formula	symmetry	case	theory	remark	result
interface of Hg$_{0.6875}$Cd$_{0.3125}$Te with Hg$_{0.4375}$Zn$_{0.5625}$Te, strained to CdTe (001)	-	-	ML-HSE06 + SOC	this method failed a lab check	valence band offset ΔE$_{v}$ (positive if lower in the second layer) 0.02 eV
RbRhSe$_{2}$(10$\bar{1}$4) surface	R$\bar{3}$m, no. 166	-	ML-DFT (r2SCAN)	-	ionization potential (IP) 3.75 eV
ScNbSi$_{2}$O$_{8}$	I$\bar{4}$m2, no. 119	at T = 300 K	ML-DFT (r2SCAN)	-	monoisotopic lattice thermal conductivity 16.0 W/m·K
MgFe$_{2}$V$_{2}$Sn(PO$_{4}$)$_{6}$(0001) surface	R3, no. 146	-	ML-r2SCAN+U	-	surface energy γ 0.86 J m-2
amorphous Hf$_{22.2}$B$_{14.8}$O$_{56.1}$N$_{6.9}$	-	-	ML-r2SCAN with HSE06's shift	a learned potential made the glass; this method failed a lab check	estimated optical band gap E$_{g}$ from the Tauc plot 4.75 eV
WSi$_{2}$ contact on β-Ga$_{2}$O$_{3}$(010)	-	-	ML-DFT (r2SCAN)	-	γ$_{int}$ 1.95 J m-2
SrSbO$_{2}$Cl	Cmcm, no. 63	-	ML-r2SCAN+rVV10	-	K$_{0}$ 57 GPa
interface of Si with Si$_{0.34375}$Ge$_{0.65625}$, strained to Si$_{0.34375}$Ge$_{0.65625}$ (001)	-	-	ML-HSE06 + SOC	this method failed a lab check	conduction band offset ΔE$_{c}$ (positive if lower in the first layer) 0.60 eV
amorphous aluminum-tellurium-selenium (22 at.% Al, 74 at.% Te and 4 at.% Se)	-	-	ML-r2SCAN+D3	a learned potential made the glass	formation energy per atom -0.15 eV atom⁻¹
SrNb$_{2}$S$_{6}$	P$\bar{3}$1m, no. 162	single Nb ↔ Sr site swap, charge: 0	ML-DFT (r2SCAN)	-	total energy change on exchanging the positions of two nearby atoms 3.46 eV
interface of In$_{0.1875}$Al$_{0.8125}$As$_{0.8125}$Sb$_{0.1875}$ with Al$_{0.5625}$Ga$_{0.4375}$P$_{0.375}$Sb$_{0.625}$, strained to InP (110)	-	-	ML-HSE06 + SOC	this method failed a lab check	valence band offset ΔE$_{v}$ (positive if lower in the second layer) -0.36 eV
amorphous Si-Y-Sc-O (cation ratio Si:Y:Sc = 48:27:25)	-	-	an ML model of a learned potential	-	density (d) 3.49 g/cm3